ML estimates for materials that may not exist (not simulated directly)

Calculations on TaSi2(10-11) [P6_422] on AlP(111)A [F-43m] with ML-r2SCAN+rVV10 with HSE06 band edges (remark: this method failed a lab check) yield an electron barrier of 0.78 eV. With ML-r2SCAN+rVV10 with HSE06 band edges, we obtain for Hf(0001) [P6_3/mmc] on AgGaTe2(101) [I-42d] (remark: this method failed a lab check) an electron barrier of 0.47 eV. With ML-r2SCAN+rVV10 with HSE06 band edges, we obtain for I4/mmm HfH2(101) on Cmce P(010) (remark: this method failed a lab check) an electron barrier of 0.22 eV. Calculations on MoTe2(001) [P2_1/m] on CdSe(10-10) [P6_3mc] with ML-r2SCAN+rVV10 with HSE06 band edges (remark: this method failed a lab check) yield an electron barrier of 0.33 eV. With ML-r2SCAN+rVV10 with HSE06 band edges, we obtain for Ta3B2(110) [P4/mbm] on AgLaOS(001) [P4/nmm] (remark: this method failed a lab check) an electron barrier of 0.59 eV. With ML-r2SCAN+rVV10 with HSE06 band edges, we obtain for Nb(110) [Im-3m] on InAs(110) [F-43m] (remark: this method failed a lab check) an electron barrier of -0.47 eV. With ML-r2SCAN+rVV10 with HSE06 band edges, we obtain for ErAs(100) [Fm-3m] on CdTe(100) [F-43m] (remark: this method failed a lab check; 4f levels left out) an electron barrier of 0.72 eV. With ML-r2SCAN+rVV10 with HSE06 band edges, we obtain for CuSe2(010) [Pnnm] on ZnI2(0001) [R-3m] (remark: this method failed a lab check) an electron barrier of 1.56 eV. With ML-r2SCAN+rVV10 with HSE06 band edges, we obtain for HfSi2(010) [Cmcm] on ZnSiO3(010) [C2/c] (remark: this method failed a lab check) an electron barrier of 1.14 eV. With ML-r2SCAN+rVV10 with HSE06 band edges, we obtain for P42/mnm MoO2(100) on Fm-3m MgO(100) (remark: this method failed a lab check) an electron barrier of 5.19 eV. Calculations on Ni3Se2(01-12) [R32] on ScVO4(110) [I4_1/amd] with ML-r2SCAN+rVV10 with HSE06 band edges (remark: this method failed a lab check) yield an electron barrier of 0.46 eV. With ML-r2SCAN+rVV10 with HSE06 band edges, we obtain for I4/mmm TiGa3(001) on R-3m Sb2Te3(0001) (remark: this method failed a lab check) an electron barrier of -0.25 eV.